A fitted model's guesses for real and hypothetical materials:

* glassy Y0.72Zr0.17Sc0.11OxNy (N/(N+O) = 0.5): ML-r²SCAN+rVV10 (remark: a learned potential made the glass) density (d) 5.00 g/cm3
* film of crystalline NiW on zirconia: ML-r2SCAN meta-GGA (remark: a learned potential made the glass; this method failed a lab check) effective gate work function φm,eff 4.06 eV
* Y4Ru7Ge6 [Im-3m]: ML-r2SCAN meta-GGA plasma energy ħω_p 2.33 eV
* glassy Mg41S59: ML-r²SCAN+rVV10 (remark: a learned potential made the glass) formation energy E_f -1.46 eV atom⁻¹
* RaF2 (radium fluoride) [Fm-3m], La-on-Ra substitution: ML-HSE06 hybrid DFT (remark: further charges may be stable) (0/+1) defect level above the top of the valence band 7.72 eV
* platinum(111)/zinc metatitanate (0001) (ilmenite structure) stack: ML-r²SCAN+rVV10 (remark: this method failed a lab check) interfacial work of separation 1.13 J/m^2
* Pm4Y3Co6Cu9Ag2 [I4mm]: ML-r2SCAN meta-GGA enthalpy of formation -0.13 eV atom⁻¹
* amorphous La61Te27Si12 oxynitride with 26% N: ML-r²SCAN with HSE06's shift (remark: a learned potential made the glass; this method failed a lab check) estimated optical gap E_opt from Tauc extrapolation 3.23 eV
* calcium(001)/K-ended potassium magnesium fluoride (001) (cubic perovskite structure) stack: ML-r²SCAN+rVV10 (remark: this method failed a lab check) interfacial work of separation 0.28 J/m^2
* I-43d Sc4C3(100) on Pn-3m SiC2N4(110): ML-r²SCAN+rVV10 with HSE06 band edges barrier height for holes going from Sc4C3 to SiC2N4 3.09 eV
* PdSr(NH3)2(OH)6 [P-1]: ML-HSE06 hybrid DFT estimated VBM–CBM gap 4.32 eV
* Sb(0001) on VB(111) (CrB structure): ML-r²SCAN+rVV10 (remark: this method failed a lab check) interfacial work of separation 1.35 J/m^2